At the ML-hybrid DFT (HSE06) level, As_S in Ga2 Ge1 S1 (space group I-42d) (remark: further charges may be stable) shows a transition level above valence band (0/-1) of 0.05 eV.

According to ML-r2SCAN+rVV10 with HSE06 band edges, Sn_I in Cl1 I3 U1 (space group F-43m) (remark: further charges may be stable) has a transition level above valence band (0/-1) of 1.48 eV.

According to ML-r2SCAN with HSE06 band edges, Si_P in Mn1 P4 (space group P-1) (remark: further charges may be stable) has a transition level above valence band (0/-1) of 0.15 eV.

At the ML-hybrid DFT (HSE06) level, Si_V in Lu1 O4 V1 (space group I41/a) (remark: further charges may be stable) shows a transition level above valence band (0/-1) of 0.88 eV.